# Values estimated by a neural network for possibly hypothetical materials

[ML-r²SCAN] TaMo on amorphous ZrO2 (remark: a learned potential made the glass; this method failed a lab check): effective work function = 3.97 eV
[ML-r²SCAN] La3Si on amorphous ZrO2 (remark: a learned potential made the glass; this method failed a lab check): effective work function = 3.54 eV
[ML-r²SCAN] NbMo–HfO2 interface (remark: a learned potential made the glass; this method failed a lab check): effective work function = 3.78 eV
[ML-r²SCAN] Cr3Ru on amorphous ZrO2 with 2 O/nm² between them (remark: a learned potential made the glass; this method failed a lab check): effective work function = 4.22 eV
[ML-r²SCAN] largely disordered BaRu–Al2O3 interface (remark: a learned potential made the glass; this method failed a lab check): effective work function = 3.11 eV
[ML-r²SCAN] LaTi–Al2O3 interface (remark: a learned potential made the glass; this method failed a lab check): effective work function = 3.36 eV
[ML-r²SCAN] LuTi–ZrO2 interface, interfacial oxygen 4.5 nm⁻² (remark: a learned potential made the glass; this method failed a lab check): effective work function = 3.47 eV
[ML-r²SCAN] crystalline HfNb–HfSiO4 interface (remark: a learned potential made the glass; this method failed a lab check): effective work function = 3.94 eV
[ML-r²SCAN] crystalline NiZrN2 on amorphous Al2O3 (remark: a learned potential made the glass; this method failed a lab check): effective work function = 3.77 eV
[ML-r²SCAN] largely disordered Zr3Ba–ZrO2 interface, interfacial oxygen 7 nm⁻² (remark: a learned potential made the glass; this method failed a lab check): effective work function = 3.41 eV
[ML-r²SCAN] largely disordered LuZr–Al2O3 interface (remark: a learned potential made the glass; this method failed a lab check): effective work function = 3.36 eV
[ML-r²SCAN] Ir3Cd–HfO2 interface, interfacial oxygen 2 nm⁻² (remark: a learned potential made the glass; this method failed a lab check): effective work function = 4.83 eV